Values estimated by a neural network.

ML-HSE06+SOC run on junction between ZnS₀.₃₇₅Se₀.₁₈₇₅Te₀.₄₃₇₅ and Al₀.₀₆₂₅Ga₀.₉₃₇₅As (substrate: GaP(001)) (remark: this method failed a lab check) finished: valence-band edge of ZnS₀.₃₇₅Se₀.₁₈₇₅Te₀.₄₃₇₅ above that of Al₀.₀₆₂₅Ga₀.₉₃₇₅As = -0.36 eV
ML-r2SCAN+rVV10 with HSE06 band edges run on Ge₄As₂Te₇(0001)/cubic GaN(110) heterojunction finished: valence-band edge of Ge₄As₂Te₇ above that of GaN = 1.54 eV
ML-r2SCAN+rVV10 with HSE06 band edges run on Mg₂GeO₄(111)/SiC(110) [F-43m] heterojunction finished: valence-band edge of Mg₂GeO₄ above that of SiC = -2.71 eV
ML-r2SCAN run on monoclinic KYCl₄ [#15] finished: electronic dielectric permittivity ε_el (r2SCAN meta-GGA) = 2.69